Surrogate-model predictions

formula & space group & case & functional & result \\
\hline
β-Ga2O3 & C2/m & C on O's site next to interstitial O & estimated HSE06 & complex binding energy with E_F at the host's own trapped hole's level 1.03 eV \\
zinc-blende GaAs & - & O_As-Se_As pair & ML-predicted HSE06 & energy lowering upon pairing, O_As(-1) + Se_As(+1) → O_As–Se_As(0) 0.71 eV \\
4H-SiC & - & aluminum at a silicon site beside an aluminum atom occupying a silicon site & surrogate HSE06 & binding energy (positive if they attract) (Fermi level at the conduction band's bottom) -0.52 eV \\
cuprite Cu2O & - & Sc_Cu-V_Cu pair & surrogate HSE06 & binding energy (positive if they attract) (between neutral defects) 2 eV \\
bixbyite In2O3 & Ia-3 & complex of a Mo atom occupying an In site and S on the O site & ML-HSE06 & binding energy (positive if they attract) (Mo_In(+2) + S_O(0) → Mo_In–S_O(+2)) 0.07 eV \\
diamond cubic Si & - & nearest-neighbour configuration of Ga on the Si sublattice and a single Cl interstitial & ML-predicted HSE06 & binding energy for all-neutral constituents 1.84 eV \\
monoclinic HfO2 & - & nearest-neighbor pair of an extra, interstitial N atom and substitutional Se on the O sublattice & estimated HSE06 & defect-pair binding energy for Se_O(0) + N_i(-1) → Se_O–N_i(-1) 0.28 eV \\
α-quartz SiO2 & P3221 & F at a site normally held by O next to substitutional Na on the Si site & ML-estimated HSE06 & binding energy with the Fermi level at the conduction band's bottom -0.49 eV \\